ML estimates for real and hypothetical materials:

ML-r2SCAN+U run on CoInO6Sr3 (R-3c, no. 167) finished: estimated band gap = 2.96 eV